Approximate values from a learned model for real and hypothetical materials (not calculations):

| Crystal | Functional | n-SBH [eV] |
|---|---|---|
| Rh(111)–LaPO4(001) interface | ML-r2SCAN+rVV10 with HSE06 band edges | 3.67 |
| Cr(110) on YOF(0001) (rhombohedral oxyfluoride structure) | ML-r2SCAN+rVV10 with HSE06 band edges | 2.37 |
| Zn(0001) on MgSiN2(010) (β-NaFeO2 structure) | ML-r2SCAN+rVV10 with HSE06 band edges | 2.73 |
| Cu3Au(111)–rutile-type TiO2(101) interface | ML-r2SCAN+rVV10 with HSE06 band edges | 0.44 |
| Cu3Au(111) on NaCl(001) (rock salt structure) | ML-r2SCAN+rVV10 with HSE06 band edges | 3.18 |
| Ni(001)–ZnAl2O4(001) interface | ML-r2SCAN+rVV10 with HSE06 band edges | 2.57 |
| Pt3Sn(111)–LiF(110) interface | ML-r2SCAN+rVV10 with HSE06 band edges | 6.30 |
| In(101) on Si3N4(10−10) (α-silicon nitride structure) | ML-r2SCAN+rVV10 with HSE06 band edges | 3.87 |